Machine-learning estimates, not calculations

Calculations on the first-neighbour pair formed by a single In atom replacing Hf and a single Cr interstitial in monoclinic HfO2 with surrogate HSE06 yield a binding energy for In_Hf(-1) + Cr_i(0) → In_Hf–Cr_i(-1) of 0.26 eV.
Calculations on a complex of Re at a site normally held by Si and the Al_Si substitutional defect at nearest-neighbour separation in 4H-SiC with ML-estimated HSE06 yield a complex binding energy, Al_Si(-1) + Re_Si(+1) → Al_Si–Re_Si(0) of 0.56 eV.
With ML-HSE06, we obtain for Sr at a site normally held by Si next to a single O interstitial in α-quartz SiO2 an energy released by the reaction Sr_Si(+1) + O_i(0) → Sr_Si–O_i(+1) of 2.72 eV.
With ML-estimated HSE06, we obtain for the Be_i defect directly beside the Sn_Ga substitutional defect in β-Ga2O3 a binding energy of the pair in charge state +1 of 0.29 eV.
Calculations on a nearest-neighbor pair of a Cu_i interstitial and a vacancy on the N site in cubic BN with ML-HSE06 yield a defect-pair binding energy for v_N(0) + Cu_i(+1) → v_N–Cu_i(+1) of 3.41 eV.
With ML-predicted HSE06, we obtain for the first-neighbour pair formed by substitutional S on the Si site and a single Fe interstitial in diamond cubic Si a binding energy (positive if they attract) (between neutral defects) of 0.96 eV.
With ML-estimated HSE06, we obtain for Si substituting for Al paired with Cl occupying one N site at nearest-neighbour distance in wurtzite AlN in P63mc a binding energy for E_F pinned at the valence band's top of -1.43 eV.
Calculations on a single La atom replacing Ga as a nearest neighbour of a vacant Ga site in zinc-blende GaAs with ML-HSE06 yield a complex binding energy, La_Ga(0) + v_Ga(-2) → La_Ga–v_Ga(-2) of 0.52 eV.
Calculations on the nearest-neighbour pair of the K-on-Zr substitution and Si at a site normally held by Zr in monoclinic ZrO2 in P21/c with ML-predicted HSE06 yield a binding energy for K_Zr(-1) + Si_Zr(0) → K_Zr–Si_Zr(-1) of 1.78 eV.
With ML-HSE06, we obtain for the C_O-O_i complex in α-Al2O3 a binding energy associated with C_O(+3) + O_i(0) → C_O–O_i(+3) of 3.62 eV.
With estimated HSE06, we obtain for a vacancy of C next to interstitial Li in C in Fd-3m a complex binding energy, v_C(0) + Li_i(+1) → v_C–Li_i(+1) of 3.34 eV.
With surrogate HSE06, we obtain for Sr on Si's site next to interstitial C in orthorhombic Si2N2O a complex binding energy for total charge -2 of 0.9 eV.